These calculated values have been blurred a little, so none is exact.

Modelling the Ga₀.₅Al₀.₅N/Ga₀.₃₇₅Al₀.₆₂₅N heterojunction on AlN(0001) (remark: this method failed a lab check: barrier for holes) with approximate HSE06 + SOC, one finds that the hole barrier from the first layer into the second is 0.2 eV.
The approximate DFT-r2SCAN energy relative to the main interface site (in place of Al, in the second atomic layer of Al0.25Ga0.75As) for Be substituting for Al or Ga at the Al₀.₂₅Ga₀.₇₅As/GaAs(001) interface (1.56×10¹⁴ per cm²) is 0.07 eV.
For P in place of Ge or Si at the interface of Si0.5Ge0.5 on Si(111) (1.95×10¹⁴ per cm²) (remark: the alloy is an ordered stand-in), approximate DFT-r2SCAN gives the energy relative to the main interface site (in place of Si, in the sixth atomic layer of Si) as 0.0 eV.
System: the Sn_{Si}-Liᵢ associate in alpha-quartz SiO₂ (remark: the host may rearrange around Sn_Si–Li_i(-1)); functional: approximate DFT-HSE06; transition level below conduction band (0/-1): 2.57 eV.
For reference, the approximate DFT-HSE06 binding energy (positive if they attract) (between neutral defects) for the La_{Hf}-Si_{Hf} associate in monoclinic HfO₂ is 1.0 eV.
The predicted transition level below conduction band (0/-1) for N_{O} in theta-Al₂O₃, using approximate DFT-HSE06, is 4.0 eV.
Approximate r2SCAN (VASP, unrelaxed, cutoff ev: 450, datasets: semicore, k points: 2) | Ga for Si in the film (site 5, with 6 Ti and 3 Si as neighbours) at a contact of amorphous Ti0.50Si0.50 on Si, sample 2 | shift of the electron barrier | about 0.07 eV
For the transition level above valence band (+1/0) for the Si_{Hf}-Si_{Hf} associate in hafnon (HfSiO₄), the approximate DFT-HSE06 value is 0.73 eV.
The unrelaxed work of separation obtained with approximate DFT-r2SCAN for CoPb on amorphous SiO2 (remark: a learned potential made the glass) is 0.23 J/m².
Note on Sc substituting for Al or Ga at the Al₀.₅Ga₀.₅As/GaAs(001) interface (1.56×10¹⁴ per cm²): shift of the band offsets (Al0.5Ga0.5As less GaAs) with approximate DFT-r2SCAN is 0.03 eV.
For La migration by the vacancy mechanism in TiO2 (I41/amd, anatase, on Ti's site, paired with a vacancy of Ti, charge -5), approximate DFT-HSE06 gives the migration barrier (along [1 0 0]) as about 2.5 eV.
Density functional theory with approximate DFT-HSE06 puts the binding energy (positive if they attract) (between neutral defects) for the Bi_{Si}-Se_{Si} associate in Si at about 0.72 eV.
The approximate DFT-HSE06 data give the binding energy (positive if they attract) (between neutral defects) for the F_{O}-Hᵢ associate in quartz-type GeO₂ as about 2.0 eV.
For the segregation energy per defect of the Cu Σ5(310) grain boundary with S at interstitial site 1, approximate r2SCAN (VASP, on a learned potential's structure, cutoff ev: 450, mesh ang: 32) yields about -1.18 eV.
The migration barrier (within the (0 0 1) plane) obtained with approximate DFT-r2SCAN for migration of the fluorine interstitial in wurtzite BeO (P6₃mc, 1- charge state) is about 0.33 eV.
This section concerns Al0.875Ga0.125As0.875P0.125/GaAs0.25P0.6875Sb0.0625 on GaAs(001), whose hole barrier from the first layer into the second in approximate HSE06 + SOC is about -0.25 eV.
We report the approximate DFT-r2SCAN metastable transition level above valence band (-1/-2) for the N_{O}-P_{Si} associate in alpha-quartz SiO₂ (remark: the host may rearrange around N_O–P_Si(-2)) as 5.61 eV.
What does approximate DFT-HSE06 give for the binding energy (positive if they attract) (between neutral defects) of the Si_{Ge}-Hᵢ associate in Ge? about 0.21 eV.
